Output of a DFT surrogate (not calculations):

We ran ML-HSE06 on antisite Sr on the Al sublattice in orthorhombic Sr2Al4Si5O18 (Cccm) (remark: further charges may be stable) and found that its transition level above valence band (0/-1) is 1.2 eV.
When antisite Br on the N sublattice in monoclinic NH4CsBr2 (C2/m) is calculated with ML-HSE06 (remark: further charges may be stable), the transition level above valence band (0/-1) is 3.2 eV.
We ran ML-HSE06 on N incorporated on the O sublattice in rhombohedral Sr3ZnPtO6 (R-3c) (remark: further charges may be stable) and found that its transition level above valence band (0/-1) is 1.9 eV.
We ran ML-r²SCAN with HSE06 band edges on N incorporated on the S sublattice in hexagonal Er3CuSnS7 (P63) (remark: further charges may be stable; 4f levels left out) and found that its transition level above valence band (0/-1) is 0.8 eV.
We ran ML-r²SCAN with HSE06 band edges on Co incorporated on the Ga sublattice in monoclinic Ag2Ga2Se3S (C2) (remark: further charges may be stable) and found that its transition level above valence band (0/-1) is 0.6 eV.
We ran ML-r²SCAN with HSE06 band edges on the N self-interstitial in trigonal Hf2N2O (P-3m1) (remark: further charges may be stable) and found that its transition level above valence band (0/-1) is 0.9 eV.
When C incorporated on the P sublattice in orthorhombic InAl4P5 (Imm2) is calculated with ML-HSE06 (remark: further charges may be stable), the transition level above valence band (0/-1) is 0.0 eV.
We ran ML-HSE06 on interstitial N in Al7SbN8 (Cm) (remark: further charges may be stable) and found that its transition level above valence band (0/-1) is 1.3 eV.
We ran ML-r²SCAN with HSE06 band edges on As incorporated on the O sublattice in hexagonal YCuO2 (P63/mmc) (remark: further charges may be stable) and found that its transition level above valence band (0/-1) is 1.8 eV.
We ran ML-HSE06 on C incorporated on the O sublattice in orthorhombic Te2SeO7 (Pmn21) (remark: further charges may be stable) and found that its transition level above valence band (0/-1) is 2.5 eV.
We ran ML-HSE06 on La incorporated on the Mg sublattice in orthorhombic Mg2SiO4 (Pnma) (remark: further charges may be stable) and found that its transition level above valence band (0/-1) is 6.7 eV.
We ran ML-r²SCAN with HSE06 band edges on Ac incorporated on the K sublattice in monoclinic K6Sr2CaZr3Te12 (Pc) (remark: further charges may be stable) and found that its transition level above valence band (0/-1) is 1.9 eV.
We ran ML-r²SCAN with HSE06 band edges on Mg on Ga's site in GaP (P63mc) (remark: further charges may be stable) and found that its transition level above valence band (0/-1) is 0.1 eV.
When I incorporated on the O sublattice in trigonal NiMoO3 (P312) is calculated with ML-HSE06 (remark: further charges may be stable), the transition level above valence band (0/-1) is 1.9 eV.
We ran ML-r²SCAN with HSE06 band edges on H vacancy in K2PtH6 (Ama2) (remark: further charges may be stable) and found that its transition level above valence band (0/-1) is 3.8 eV.
When N on O's site in NbGaSiO6 (Pc) is calculated with ML-DD-RSH-CAM (remark: further charges may be stable), the transition level above valence band (0/-1) is 2.8 eV.